Machine-learning estimates, not calculations

When Mo interstitial in the +3 charge state in AlN (P63mc) (wurtzite) is calculated with surrogate r2SCAN, the rate-limiting migration barrier is 2.21 eV.
We ran surrogate r2SCAN on Fe migration by the interstitial mechanism in HfO2 (P21/c) (monoclinic, charge +1) and found that its activation energy for migration is 2.86 eV.
We ran ML-estimated HSE06 on substitutional N on the C site with one As atom in place of a host Si atom as its nearest neighbour in 3C-SiC (remark: shallow levels aren't counted) and found that its +2/0 thermodynamic level (from VBM) is 1.53 eV.
We ran estimated r2SCAN on Co_i carrying total charge 0 in bulk hexagonal BN and found that its migration enthalpy is 0.23 eV.
We ran ML-predicted HSE06 on the Na-on-Hf substitution with Sb occupying one Hf site as its nearest neighbour in Hf0.5Zr0.5O2 in hafnia's polar orthorhombic form, with Hf and Zr in alternate (001) planes (remark: shallow levels aren't counted) and found that its thermodynamic +1/0 level above the valence band is 0.89 eV.
When the Na_Ge substitutional defect directly beside the Co_i defect in α-quartz GeO2 (P3121) is calculated with estimated HSE06, the pair binding energy for a Fermi level at the host's own trapped hole's level is 0 eV.
When the Si_Al-Ta_Al complex in sapphire (Al2O3) is calculated with ML-HSE06 (remark: shallow levels aren't counted), the transition level above valence band (+3/+2) is 4.23 eV.
When an interstitial Co atom with one Sn atom in place of a host Zr atom as its nearest neighbour in monoclinic ZrO2 (P21/c) is calculated with surrogate HSE06, the fixed-charge binding energy (q = 0) is 0.35 eV.
When Mn migration by the vacancy mechanism in W (Im-3m) (bcc, on W's site, paired with a vacancy of W) is calculated with ML-r2SCAN, the migration enthalpy is 1.96 eV.
We ran ML-predicted r2SCAN on diffusing Ru interstitials [+1] in BAs (F-43m) (zinc-blende) and found that its migration barrier is 1.85 eV.
When the Fe_Si–V_Si complex with charge -1 in silicon is calculated with ML-predicted r2SCAN, the migration enthalpy is 1.37 eV.
When an empty O lattice site directly beside the Ga-on-O substitution in crystalline InGaZnO4, with Ga and Zn ordered in rows is calculated with estimated HSE06 (remark: shallow levels aren't counted), the ε(+3/+2) referenced to the valence band edge is 1.72 eV.
We ran surrogate HSE06 on a complex of Be on the La sublattice and a single Zn atom replacing La at nearest-neighbour separation in hexagonal La2O3 (P-3m1) and found that its energy lowering upon pairing, Be_La(-1) + Zn_La(-3) → Be_La–Zn_La(-4) is 0.21 eV.
When Sn on Ga's site next to interstitial N in wurtzite GaN is calculated with ML-HSE06, the binding energy associated with Sn_Ga(+1) + N_i(-1) → Sn_Ga–N_i(0) is 0.68 eV.